Surrogate-model predictions

{"formula": "hexagonal Sc₅Ge₃(101̄1) on top of monoclinic HfTe₃(001)", "xc": "estimated r²SCAN+rVV10", "work of separation W_sep [J m-2]": 1.47}
{"formula": "cubic ScSb(100) on top of cubic NdCd(100)", "xc": "estimated r²SCAN+rVV10", "work of separation W_sep [J m-2]": 1.59}
{"formula": "I4122 CdAs2(100) on Immm Li2PdO2(001)", "xc": "estimated r²SCAN+rVV10", "work of separation W_sep [J m-2]": 0.47}
{"formula": "tetragonal TiH₂(101) on top of monoclinic Ta₂O₅(100)", "xc": "estimated r²SCAN+rVV10", "remark": "this method failed a lab check: work of separation", "work of separation W_sep [J m-2]": 1.61}
{"formula": "orthorhombic Ru₅Si₃(110) on top of cubic Si(100)", "xc": "estimated r²SCAN+rVV10", "remark": "this method failed a lab check: work of separation", "work of separation W_sep [J m-2]": 4.09}
{"formula": "P6/mmm LaZn5(11-21) on Pnma TiSi(210)", "xc": "estimated r²SCAN+rVV10", "work of separation W_sep [J m-2]": 2.36}
{"formula": "orthorhombic KO(110) on top of orthorhombic LiC(112)", "xc": "estimated r²SCAN+rVV10", "work of separation W_sep [J m-2]": 0.7}
{"formula": "orthorhombic Pd₇Se₄(010) on top of orthorhombic Cs₂S(100)", "xc": "estimated r²SCAN+rVV10", "remark": "this method failed a lab check: work of separation", "work of separation W_sep [J m-2]": 0.72}
{"formula": "monoclinic Nb₆C₅(111̄) on top of cubic C(100)", "xc": "estimated r²SCAN+rVV10", "remark": "this method failed a lab check: work of separation", "work of separation W_sep [J m-2]": 3.71}
{"formula": "cubic HfW₂(111) on top of cubic Na₂Te(111)", "xc": "estimated r²SCAN+rVV10", "remark": "this method failed a lab check: work of separation", "work of separation W_sep [J m-2]": 1.34}
{"formula": "cubic HoHg(110) on top of cubic HfO₂(111)", "xc": "estimated r²SCAN+rVV10", "remark": "this method failed a lab check: work of separation", "work of separation W_sep [J m-2]": 1.53}
{"formula": "TaN(101̄0) (P6̄m2) on top of cubic La(100)", "xc": "estimated r²SCAN+rVV10", "work of separation W_sep [J m-2]": 2.67}
{"formula": "Im-3m Cs(110) on P63/mmc AlTi4N3(0001)", "xc": "estimated r²SCAN+rVV10", "work of separation W_sep [J m-2]": 0.91}
{"formula": "hexagonal TaB₂(101̄1) on top of orthorhombic BaSiO₃(001)", "xc": "estimated r²SCAN+rVV10", "remark": "this method failed a lab check: work of separation", "work of separation W_sep [J m-2]": 0.74}
{"formula": "hexagonal Sr(0001) on top of hexagonal Cr₂AlC(0001)", "xc": "estimated r²SCAN+rVV10", "work of separation W_sep [J m-2]": 2.1}
{"formula": "cubic Na(110) on top of hexagonal FeSn(0001)", "xc": "estimated r²SCAN+rVV10", "work of separation W_sep [J m-2]": 1.31}